These calculated values have been blurred a little, so none is exact

According to approximate HSE06, Cl_i(+1) in BN (zinc-blende) has a kinetic barrier to long-range diffusion (in all three dimensions) of 2.91 eV.
At the approximate HSE06 level, bromine migration by the interstitial mechanism in SnO (space group P4/nmm) (tetragonal, charge -1) (remark: The lowest form's or the saddle's largest moves, in the smaller cell and then in HSE06, add up to over 0.8 Å, so HSE06's value is less sure) shows a migration barrier (within the (0 0 1) plane) of 0.16 eV.